# Surrogate-model predictions for real and hypothetical materials (not first-principles results)

With ML-DFT (r2SCAN), we obtain for SrLa3Ni3Ir6Pt in I4/mmm a Poisson's ratio of 0.333.
With ML-r2SCAN+rVV10, we obtain for Pnna GeAsSe(001) on Fdd2 TiP2S6(100) a shortest film–substrate distance of 3.11 angstrom.